A S dopant on a F site in rhombohedral F<sub>6</sub>MgSn [No. 148] was studied in ML-HSE06 (remark: further charges may be stable), where its (0/-) CTL above the VBM equals 5.87 eV.
amorphous Zr63Bi37 oxide was studied in ML-r²SCAN with HSE06's shift (remark: a learned potential made the glass; this method failed a lab check), where its estimated optical gap E<sub>opt</sub> from Tauc extrapolation equals 3.78 eV.
Within ML-r2SCAN, the (112) surface plane of tetragonal N<sub>2</sub>PdSi [No. 122] is found to have a specific surface energy of 1.56 J m-2.
Within ML-HSE06, cubic Ag<sub>6</sub>MgS<sub>8</sub>Ta [No. 215] is found to have an estimated band gap of 0.00 eV.